Estimates from a network trained on simulations

ML-r2SCAN+U gives Ga(NO$_{4}$)F (space group C2/c, #15) (at a temperature of 300 K) a four-phonon percentage of the total scattering rate of heat-carrying phonons of 24.
ML-r2SCAN predicts that Sc$_{3}$Nb$_{2}$BiO$_{11}$ (space group P1, #1) (at a temperature of 300 K) has a four-phonon percentage of the total scattering rate of heat-carrying phonons of 11.